Surrogate-model predictions

surrogate HSE06 predicts that a nickel–chromium defect pair (Niᵢ–Crᵢ) in 4H-SiC has a binding energy Eb (isolated defects minus complex) for (Crᵢ-Niᵢ)′ formed from Crᵢ′ + Niᵢ× of 0.99 eV.

ML-predicted r²SCAN gives helium diffusing interstitially in zinc blende InP (charge state 0) a migration barrier of 0.84 eV.